Output of a DFT surrogate

ML-r²SCAN run on Ti2PtCu in P21/m finished: average volume per atom = 15 Å³ per atom
ML-r²SCAN+rVV10 run on NaTl2VCl6 in C2/m, no. 12 finished: average volume per atom = 26 Å³ per atom
ML-LDA run on LiNb2S4 in P-3m1, no. 164 finished: average volume per atom = 17 Å³ per atom
ML-r²SCAN run on AcHgO2 in P6_3/mmc, no. 194 finished: average volume per atom = 22 Å³ per atom
ML-r²SCAN run on Sc5Zr4Zn in P4/mmm, no. 123 finished: average volume per atom = 23 Å³ per atom
ML-r²SCAN+U+rVV10 run on Pu6V4Ir7Br16Cl24F8 in P1 finished: average volume per atom = 25 Å³ per atom
ML-r²SCAN run on Hf7Ru6Sn6H8 in I4/mmm finished: average volume per atom = 14 Å³ per atom
ML-r²SCAN run on Ru3Pd2 in R-3m finished: average volume per atom = 14 Å³ per atom